Compound & Functional & Remark & WF_eff [eV] \\
\hline
crystalline Fe3TiN4–a-HfSiO4 interface & ML-DFT-r2SCAN & a learned potential made the glass; this method failed a lab check & 4.36 \\
Sn3Pt on amorphous ZrO2 with 2 O/nm² between them & ML-DFT-r2SCAN & a learned potential made the glass; this method failed a lab check & 4.50 \\
Ni3Fe–a-HfO2 interface, with 2 interfacial O atoms per nm² & ML-DFT-r2SCAN & a learned potential made the glass; this method failed a lab check & 4.64 \\
crystalline MoTiC2–a-Al2O3 interface & ML-DFT-r2SCAN & a learned potential made the glass; this method failed a lab check & 4.17 \\
Mo3Zn–a-HfSiO4 interface & ML-DFT-r2SCAN & a learned potential made the glass; this method failed a lab check & 4.15 \\
TiSi3–a-Al2O3 interface, with 7 interfacial O atoms per nm² & ML-DFT-r2SCAN & a learned potential made the glass; this method failed a lab check & 4.40 \\
Sc3W on amorphous Al2O3 & ML-DFT-r2SCAN & a learned potential made the glass; this method failed a lab check & 3.42 \\
TiCu–a-HfO2 interface & ML-DFT-r2SCAN & a learned potential made the glass; this method failed a lab check & 3.67 \\
La3Ti on amorphous HfO2 & ML-DFT-r2SCAN & a learned potential made the glass; this method failed a lab check & 3.30 \\
HfMn–a-HfO2 interface, with 4.5 interfacial O atoms per nm² & ML-DFT-r2SCAN & a learned potential made the glass; this method failed a lab check & 3.64 \\
Co3Ba–a-SiO2 interface & ML-DFT-r2SCAN & a learned potential made the glass; this method failed a lab check & 2.89 \\
Ni3Ir–a-SiO2 interface & ML-DFT-r2SCAN & a learned potential made the glass; this method failed a lab check & 4.35 \\
AuNi–a-SiO2 interface & ML-DFT-r2SCAN & a learned potential made the glass; this method failed a lab check & 4.67 \\
Be3Sc–a-ZrO2 interface, with 2 interfacial O atoms per nm² & ML-DFT-r2SCAN & a learned potential made the glass; this method failed a lab check & 3.58 \\
AlLa–a-SiO2 interface & ML-DFT-r2SCAN & a learned potential made the glass; this method failed a lab check & 3.09 \\
Mg3Bi–a-SiO2 interface & ML-DFT-r2SCAN & a learned potential made the glass; this method failed a lab check & 3.47 \\
Zr3Pt on amorphous HfO2 with 4.5 O/nm² between them & ML-DFT-r2SCAN & a learned potential made the glass; this method failed a lab check & 3.57 \\
crystalline Ti3HfN4–a-HfO2 interface, with 4.5 interfacial O atoms per nm² & ML-DFT-r2SCAN & a learned potential made the glass; this method failed a lab check & 4.80 \\
BaSi–a-SiO2 interface & ML-DFT-r2SCAN & a learned potential made the glass; this method failed a lab check & 2.82 \\
Nb3Y–a-HfSiO4 interface & ML-DFT-r2SCAN & a learned potential made the glass; this method failed a lab check & 3.74 \\
Zr3Ni–a-Al2O3 interface, with 4.5 interfacial O atoms per nm² & ML-DFT-r2SCAN & a learned potential made the glass; this method failed a lab check & 3.61 \\
Zr3Ru–a-Al2O3 interface & ML-DFT-r2SCAN & a learned potential made the glass; this method failed a lab check & 3.66 \\
Ir3Ag on amorphous ZrO2 & ML-DFT-r2SCAN & a learned potential made the glass; this method failed a lab check & 4.41 \\
Mo3Ir–a-ZrO2 interface & ML-DFT-r2SCAN & a learned potential made the glass; this method failed a lab check & 4.13 \\